Estimates for ideal, clean interfaces

We ran ML-estimated r²SCAN+rVV10 on a cubic HfRu (100)/cubic RhSi (110) junction and found that its work per unit area to separate the interface into two free surfaces is 4.53 J/m2. When a cubic ScPt3 (100)/orthorhombic YCuS2 (100) junction is calculated with ML-estimated r²SCAN+rVV10 (remark: this method failed a lab check: work of separation), the work per unit area to separate the interface into two free surfaces is 1.7 J/m2. When a trigonal Ti6O (0001)/SiO2 (101) (I-42d) junction is calculated with ML-estimated r²SCAN+rVV10 (remark: this method failed a lab check: work of separation), the work per unit area to separate the interface into two free surfaces is 3.47 J/m2. We ran ML-estimated r²SCAN+rVV10 on Fm-3m Pt(100) on P63/mmc YCuO2(11-22) (remark: this method failed a lab check: work of separation) and found that its work per unit area to separate the interface into two free surfaces is 1.72 J/m2.